Properties predicted by machine learning for materials that may not exist (not simulated directly):

Calculations on Rh(111)/rock salt-structured TaN(110) with ML-r2SCAN+rVV10 (remark: this method failed a lab check) yield a contact angle (CA) of 35 °.
Calculations on Rh(111) on TaB(111) (CrB structure) with ML-r2SCAN+rVV10 (remark: this method failed a lab check) yield a contact angle (CA) of 13 °.
Calculations on Pd(001)/YTaO4(−111) with ML-r2SCAN+rVV10 (remark: this method failed a lab check) yield a contact angle (CA) of 118 °.
With ML-r2SCAN+rVV10, we obtain for CuAu(101)/Al-terminated V2AlC(0001) (remark: this method failed a lab check) a contact angle (CA) of 1 °.
With ML-r2SCAN+rVV10, we obtain for Sb(0001)/MoO3(100) (remark: this method failed a lab check) a contact angle (CA) of 73 °.
Calculations on Re(0001)/B-terminated ZrB2(0001) with ML-r2SCAN+rVV10 (remark: this method failed a lab check) yield a contact angle (CA) of 38 °.
Calculations on Ag(001) on Ti5Si3(10−10) (Mn5Si3 structure) with ML-r2SCAN+rVV10 (remark: this method failed a lab check) yield a contact angle (CA) of 32 °.
With ML-r2SCAN+rVV10, we obtain for Re(0001)/Zr-terminated ZrB2(0001) (remark: this method failed a lab check) a contact angle (CA) of 58 °.
Calculations on Zr(0001)/ReB2(10−10) with ML-r2SCAN+rVV10 (remark: this method failed a lab check) yield a contact angle (CA) of 0 °.
With ML-r2SCAN+rVV10, we obtain for Tl(0001) on HfO2(001) (baddeleyite structure) (remark: this method failed a lab check) a contact angle (CA) of 79 °.
With ML-r2SCAN+rVV10, we obtain for Ta(110)/LiF(110) (remark: this method failed a lab check) a contact angle (CA) of 137 °.
Calculations on Be(0001)/PbF2(111) with ML-r2SCAN+rVV10 (remark: this method failed a lab check) yield a contact angle (CA) of 131 °.
Calculations on Pd(001)/TiC(001) with ML-r2SCAN+rVV10 (remark: this method failed a lab check) yield a contact angle (CA) of 55 °.
Calculations on Cd(0001)/Nb-terminated NbB2(0001) with ML-r2SCAN+rVV10 (remark: this method failed a lab check) yield a contact angle (CA) of 0 °.
Calculations on Cd(0001)/CaO(001) with ML-r2SCAN+rVV10 (remark: this method failed a lab check) yield a contact angle (CA) of 69 °.
Calculations on K(110)/α-cristobalite-structured SiO2(111) with ML-r2SCAN+rVV10 (remark: this method failed a lab check) yield a contact angle (CA) of 2 °.
With ML-r2SCAN+rVV10, we obtain for Cu(001)/W5Si3(101) (remark: this method failed a lab check) a contact angle (CA) of 39 °.
With ML-r2SCAN+rVV10, we obtain for Ce(001)/TaB(111) (remark: this method failed a lab check) a contact angle (CA) of 0 °.
With ML-r2SCAN+rVV10, we obtain for Sb(0001)/corundum-structured Al2O3(11−20) (remark: this method failed a lab check) a contact angle (CA) of 81 °.
Calculations on Ni(111) on CaTiO3(100) (orthorhombic perovskite structure) with ML-r2SCAN+rVV10 (remark: this method failed a lab check) yield a contact angle (CA) of 119 °.
With ML-r2SCAN+rVV10, we obtain for AgMg(110)/SrO(001) (remark: this method failed a lab check) a contact angle (CA) of 108 °.
Calculations on Cd(0001)/Sc-terminated ScB2(11−21) with ML-r2SCAN+rVV10 (remark: this method failed a lab check) yield a contact angle (CA) of 0 °.
With ML-r2SCAN+rVV10, we obtain for CuZn(110)/Bi2O3(010) (remark: this method failed a lab check) a contact angle (CA) of 127 °.
Calculations on In(101) on OsO2(101) (rutile structure) with ML-r2SCAN+rVV10 (remark: this method failed a lab check) yield a contact angle (CA) of 1 °.
Calculations on K(110) on SrO-ended SrTiO3(001) (cubic perovskite structure) with ML-r2SCAN+rVV10 (remark: this method failed a lab check) yield a contact angle (CA) of 0 °.
Calculations on Al(111)/ReO3(110) with ML-r2SCAN+rVV10 (remark: this method failed a lab check) yield a contact angle (CA) of 35 °.
With ML-r2SCAN+rVV10, we obtain for CoAl(110)/Pd2Si(0001) (remark: this method failed a lab check) a contact angle (CA) of 81 °.
With ML-r2SCAN+rVV10, we obtain for CuZn(110)/ZrO2-terminated BaZrO3(001) (remark: this method failed a lab check) a contact angle (CA) of 114 °.
Calculations on TiAl(101)/LaGaO3(100) with ML-r2SCAN+rVV10 (remark: this method failed a lab check) yield a contact angle (CA) of 84 °.
With ML-r2SCAN+rVV10, we obtain for Au(001)/WB(112) (remark: this method failed a lab check) a contact angle (CA) of 16 °.
Calculations on Sn(100) on NbN(110) (rock salt structure) with ML-r2SCAN+rVV10 (remark: this method failed a lab check) yield a contact angle (CA) of 1 °.
Calculations on Rh(111)/TaN-terminated tungsten carbide-structured TaN(10−11) with ML-r2SCAN+rVV10 (remark: this method failed a lab check) yield a contact angle (CA) of 58 °.